## C2 Sn2 Y3 [P$\bar{3}$m1, #164]
ML-DFT-r2SCAN results
bulk modulus: 83 GPa

## Ga11 Nb1 O28 Pr6 [C2, #5]
ML-DFT-r2SCAN results
bulk modulus: 137 GPa

## Sr2Ag2Sn3 [C2/m]
ML-DFT-r2SCAN results
bulk modulus: 46.9 GPa

## Ag2 Ca1 Ge1 Se4 [I222, #23]
ML-r²SCAN+rVV10 results
bulk modulus: 41.6 GPa

## LaAuGa2 [Cmcm]
ML-DFT-r2SCAN results
bulk modulus: 86 GPa

## B2 C1 Co2 Er1 [I4/mmm, #139]
ML-DFT-PBEsol results
bulk modulus: 218 GPa

## O9 Sc1 Ta3 [P2$_1$/m, #11]
ML-r²SCAN+rVV10 results
bulk modulus: 144 GPa

## Rh2 Si3 V11 Zr12 [Pmmm, #47]
ML-DFT-r2SCAN results
bulk modulus: 124 GPa

## Mn1 Sc2 Zn3 [P6$_3$/mmc, #194]
ML-DFT-r2SCAN results
bulk modulus: 85 GPa

## Co12 Ga2 In1 Si1 [P$\bar{1}$, #2]
ML-DFT-r2SCAN results
bulk modulus: 174 GPa

## As6 Ba4 La15 S12 Se3 [P1, #1]
ML-r²SCAN+rVV10 results
bulk modulus: 65 GPa

## C$_{10}$H$_{10}$N$_4$O$_2$ [C2/c, #15]
ML-r²SCAN+rVV10 results
bulk modulus: 15.9 GPa